Calculated results with some random noise added

compound; space group; case; functional; remark; result
HfO2; Pca21; Sr on Hf's site next to Ti on Hf's site; approximate HSE06; -; pairing energy (Sr_Hf^{-2} + Ti_Hf^{0} -> (Sr_Hf–Ti_Hf)^{-2}, energy cost of separating the pair) 0.77 eV
monoclinic zirconium oxide; -; O vacancy neighboring a La dopant on a Zr site; approximate HSE06; -; pairing energy (neutral defects, energy cost of separating the pair) 4.55 eV
AlN (aluminium nitride); -; N vacancy neighboring a Ga dopant on an Al site; approximate HSE06; -; pairing energy (Ga_Al^{0} + V_N^{+3} -> (Ga_Al–V_N)^{+3}, energy cost of separating the pair) 0.41 eV
c-boron nitride; -; N vacancy neighboring a Si dopant on a B site; approximate HSE06; v_N can rearrange into a lower defect; pairing energy (Si_B^{+1} + V_N^{0} -> (Si_B–V_N)^{+1}, energy cost of separating the pair) 3.15 eV